Estimates, from a fitted model

For each compound: ML-estimated fundamental gap [eV]; ML-estimated static dielectric constant; ML-estimated Debye temperature [kelvins]
ErAgO2, 3.6, 10.1, 271
Cs<sub>3</sub>In<sub>2</sub>H<sub>5</sub>O<sub>7</sub>, 4.1, 9.4, 223
RbEuCl3, 3.0, 6.3, 181
Ag3Nb9(TeO8)4, 3.0, 41.7, 356
Na<sub>0.1</sub>Li<sub>0.9</sub>MgBi, 0.31, 16.1, 245
Y<sub>1.04</sub>Gd<sub>0.96</sub>TeO<sub>2</sub>, 2.4, 20.5, 277
Cs<sub>0.76</sub>Rb<sub>0.24</sub>SnI<sub>3</sub>, 1.3, 24.8, 115
Be<sub>0.3</sub>Zn<sub>0.7</sub>O, 4.2, 8.1, 531
Nd0.71Lu0.29PO4 (I41/amd), 7.9, 9.3, 471
Cs2KEuSbCl9, 2.3, 7.4, 145
Ba<sub>6</sub>Nb<sub>2.1</sub>V<sub>0.9</sub>HO<sub>14</sub>, 3.6, 15.4, 308
KPrGeO<sub>4</sub>, 5.2, 12.8, 373
La<sub>2</sub>TmBrO<sub>4</sub>, 5.1, 16.4, 301
Ga<sub>1.5</sub>Ag<sub>0.44</sub>Se<sub>2.56</sub>, 2.0, 10.2, 226
Ca<sub>2</sub>CuS<sub>3</sub>, 2.0, 12.1, 344
NdPS (Pnma), 1.3, 18.9, 346
SrCdBeAs<sub>2</sub>, 1.2, 17.0, 295
Rb2Ba0.94Ni0.06Se2, 2.7, 8.5, 156
Cs<sub>2</sub>AgLuBr<sub>1.74</sub>I<sub>4.26</sub>, 3.6, 8.0, 110
MnVSbO<sub>5</sub>, 1.8, 13.3, 404
Ga<sub>0.74</sub>In<sub>1.26</sub>Se<sub>3</sub>, 2.1, 11.0, 203
Y<sub>2</sub>ZnSe<sub>4</sub>, 1.8, 12.7, 239
Cs<sub>2</sub>MgGe<sub>3</sub>Te<sub>0.2</sub>Se<sub>7.8</sub>, 2.0, 8.9, 160
K<sub>2</sub>SiP<sub>2</sub>, 2.0, 10.2, 257
Mg<sub>4</sub>Sb<sub>3</sub>, 0.73, 27.4, 229
BaGeO<sub>2</sub>, 3.0, 14.1, 269
Mn4SnH16Se8 (C2/c), 2.5, 9.8, 214
SrLiSb<sub>0.99</sub>F<sub>0.01</sub>S<sub>3</sub>, 2.2, 21.1, 253
AlTlAg6S5, 1.6, 17.0, 153
K2EuGeS4, 2.4, 8.8, 222
Pb0.95Ag0.05Se, 0.28, 232, 163
C12P2Se2F21, 3.9, 3.36, 177